Surrogate-model predictions

Crystal  Case  Method  Remark  (1+/0) charge transition level above the VBM [eV]
ferroelectric orthorhombic HfO2  Ba–Cu defect pair (Ba_Hf–Cu_i)  surrogate HSE06  shallow levels aren't counted  1.17